| Crystal | Method | Remark | Conduction band offset E_c(second layer) − E_c(first layer) [eV] |
|---|---|---|---|
| Ba0.5Ca0.5TiO3/LaAl0.5Lu0.5O3 heterojunction, pseudomorphic on La0.5Y0.5ScO3(001) | an ML model of a dielectric-dependent hybrid+SOC | this method failed a lab check | 3.2 |
| CaSn0.25Ti0.75O3/BiScO3 heterojunction, pseudomorphic on CaSn0.25Ti0.75O3(001) | an ML model of a dielectric-dependent hybrid+SOC | this method failed a lab check | 0.6 |